Machine-learning estimates (not simulated directly):

Calculations on LaAlO3/K0.5Na0.5SbO3 on LaAlO3(001) with an ML model of a dielectric-dependent hybrid + spin-orbit coupling (remark: this method failed a lab check) yield a band offset CBM(K0.5Na0.5SbO3) − CBM(LaAlO3) of -3.15 eV.

Calculations on the β-Al1.25In0.5Ga0.25O3–β-AlIn0.5Ga0.5O3 heterointerface, pseudomorphic on β-AlGaO3(−201) with an ML model of a dielectric-dependent hybrid + spin-orbit coupling (remark: this method failed a lab check) yield a band offset CBM(β-AlIn0.5Ga0.5O3) − CBM(β-Al1.25In0.5Ga0.25O3) of -0.35 eV.

Calculations on the SrZr0.5Ti0.5O3–SrZr0.5Hf0.5O3 heterointerface, pseudomorphic on Sr0.5Ca0.5HfO3(001) with an ML model of a dielectric-dependent hybrid + spin-orbit coupling (remark: this method failed a lab check) yield a band offset CBM(SrZr0.5Hf0.5O3) − CBM(SrZr0.5Ti0.5O3) of 1.24 eV.

With an ML model of a dielectric-dependent hybrid + spin-orbit coupling, we obtain for the PbZr0.5Ti0.5O3–Ba0.5Ca0.5ZrO3 heterointerface, pseudomorphic on BiScO3(001) (remark: this method failed a lab check) a band offset CBM(Ba0.5Ca0.5ZrO3) − CBM(PbZr0.5Ti0.5O3) of 1.04 eV.

Calculations on the KNbO3–AgNbO3 heterointerface, pseudomorphic on K0.5Ag0.5SbO3(001) with an ML model of a dielectric-dependent hybrid + spin-orbit coupling (remark: this method failed a lab check) yield a band offset CBM(AgNbO3) − CBM(KNbO3) of 0.03 eV.

With an ML model of a dielectric-dependent hybrid + spin-orbit coupling, we obtain for the KNbO3–La0.5Y0.5ScO3 heterointerface, pseudomorphic on Ba0.5Pb0.5TiO3(001) (remark: this method failed a lab check) a band offset CBM(La0.5Y0.5ScO3) − CBM(KNbO3) of 3.39 eV.

Calculations on the Ba0.5Sr0.5TiO3–SrHf0.25Ti0.75O3 heterointerface, pseudomorphic on KTaO3(001) with an ML model of a dielectric-dependent hybrid + spin-orbit coupling (remark: this method failed a lab check) yield a band offset CBM(SrHf0.25Ti0.75O3) − CBM(Ba0.5Sr0.5TiO3) of 0.15 eV.

With an ML model of a dielectric-dependent hybrid + spin-orbit coupling, we obtain for the LaGa0.75Sc0.25O3–CaHf0.5Ti0.5O3 heterointerface, pseudomorphic on SrTiO3(001) (remark: this method failed a lab check) a band offset CBM(CaHf0.5Ti0.5O3) − CBM(LaGa0.75Sc0.25O3) of -1.80 eV.

Calculations on Sr0.5Pb0.5TiO3/SrSnO3 on KTaO3(001) with an ML model of a dielectric-dependent hybrid + spin-orbit coupling (remark: this method failed a lab check) yield a band offset CBM(SrSnO3) − CBM(Sr0.5Pb0.5TiO3) of 0.22 eV.

Calculations on the SrSn0.75Ge0.25O3–Ca0.5Pb0.5Hf0.75Ti0.25O3 heterointerface, pseudomorphic on LaAlO3(001) with an ML model of a dielectric-dependent hybrid + spin-orbit coupling (remark: this method failed a lab check) yield a band offset CBM(Ca0.5Pb0.5Hf0.75Ti0.25O3) − CBM(SrSn0.75Ge0.25O3) of 0.70 eV.

With an ML model of a dielectric-dependent hybrid + spin-orbit coupling, we obtain for the Sr0.5Ca0.5HfO3–PbTi0.25Ge0.75O3 heterointerface, pseudomorphic on K0.5Ag0.5NbO3(001) (remark: this method failed a lab check) a band offset CBM(PbTi0.25Ge0.75O3) − CBM(Sr0.5Ca0.5HfO3) of -2.48 eV.

With an ML model of a dielectric-dependent hybrid + spin-orbit coupling, we obtain for the β-(Al0.625Ga0.375)2O3–β-(Al0.75Ga0.25)2O3 heterointerface, pseudomorphic on β-Al0.75Ga1.25O3(001) (remark: this method failed a lab check) a band offset CBM(β-Al1.5Ga0.5O3) − CBM(β-Al1.25Ga0.75O3) of 0.18 eV.

Calculations on the NaTa0.75Sb0.25O3–Sr0.5Pb0.5Sn0.75Ge0.25O3 heterointerface, pseudomorphic on SrTiO3(001) with an ML model of a dielectric-dependent hybrid + spin-orbit coupling (remark: this method failed a lab check) yield a band offset CBM(Sr0.5Pb0.5Sn0.75Ge0.25O3) − CBM(NaTa0.75Sb0.25O3) of -0.66 eV.

Calculations on β-Al0.75Ga1.25O3/β-Al0.5In0.5GaO3 on β-Al0.75Ga1.25O3(−201) with an ML model of a dielectric-dependent hybrid + spin-orbit coupling (remark: this method failed a lab check) yield a band offset CBM(β-Al0.5In0.5GaO3) − CBM(β-Al0.75Ga1.25O3) of -0.59 eV.

Calculations on the β-AlGaO3–β-Al0.75In0.5Ga0.75O3 heterointerface, pseudomorphic on β-In0.25Ga1.75O3(010) with an ML model of a dielectric-dependent hybrid + spin-orbit coupling (remark: this method failed a lab check) yield a band offset CBM(β-Al0.75In0.5Ga0.75O3) − CBM(β-AlGaO3) of -0.99 eV.

Calculations on the β-(Al0.75Ga0.25)2O3–β-Ga2O3 heterointerface, pseudomorphic on β-Ga2O3(001) with an ML model of a dielectric-dependent hybrid + spin-orbit coupling (remark: this method failed a lab check) yield a band offset CBM(β-Ga2O3) − CBM(β-Al1.5Ga0.5O3) of -1.27 eV.

With an ML model of a dielectric-dependent hybrid + spin-orbit coupling, we obtain for β-Al0.5Ga1.5O3/β-Al0.75In0.25GaO3 on β-Al1.25In0.25Ga0.5O3(001) (remark: this method failed a lab check) a band offset CBM(β-Al0.75In0.25GaO3) − CBM(β-Al0.5Ga1.5O3) of 0.02 eV.

With an ML model of a dielectric-dependent hybrid + spin-orbit coupling, we obtain for the SrSnO3–SrZrO3 heterointerface, pseudomorphic on SrHf0.5Ti0.5O3(001) (remark: this method failed a lab check) a band offset CBM(SrZrO3) − CBM(SrSnO3) of 1.73 eV.

With an ML model of a dielectric-dependent hybrid + spin-orbit coupling, we obtain for the KNb0.25Sb0.75O3–La0.5Bi0.5Ga0.25Sc0.75O3 heterointerface, pseudomorphic on YInO3(001) (remark: this method failed a lab check) a band offset CBM(La0.5Bi0.5Ga0.25Sc0.75O3) − CBM(KNb0.25Sb0.75O3) of 2.27 eV.

With an ML model of a dielectric-dependent hybrid + spin-orbit coupling, we obtain for the β-(Al0.75In0.25)2O3–β-Al0.75In0.25GaO3 heterointerface, pseudomorphic on β-Al0.75Ga1.25O3(−201) (remark: this method failed a lab check) a band offset CBM(β-Al0.75In0.25GaO3) − CBM(β-Al1.5In0.5O3) of -0.45 eV.

With an ML model of a dielectric-dependent hybrid + spin-orbit coupling, we obtain for SrZrO3/LaAl0.25Sc0.75O3 on La0.5Y0.5ScO3(001) (remark: this method failed a lab check) a band offset CBM(LaAl0.25Sc0.75O3) − CBM(SrZrO3) of 0.92 eV.

With an ML model of a dielectric-dependent hybrid + spin-orbit coupling, we obtain for β-In0.25Ga1.75O3/β-AlIn0.5Ga0.5O3 on β-AlGaO3(001) (remark: this method failed a lab check) a band offset CBM(β-AlIn0.5Ga0.5O3) − CBM(β-In0.25Ga1.75O3) of 0.25 eV.

With an ML model of a dielectric-dependent hybrid + spin-orbit coupling, we obtain for β-Al1.25Ga0.75O3/β-Al1.5Ga0.5O3 on β-Al1.25In0.5Ga0.25O3(001) (remark: this method failed a lab check) a band offset CBM(β-Al1.5Ga0.5O3) − CBM(β-Al1.25Ga0.75O3) of 0.16 eV.

Calculations on the BiScO3–KNbO3 heterointerface, pseudomorphic on NdScO3(001) with an ML model of a dielectric-dependent hybrid + spin-orbit coupling (remark: this method failed a lab check) yield a band offset CBM(KNbO3) − CBM(BiScO3) of -1.20 eV.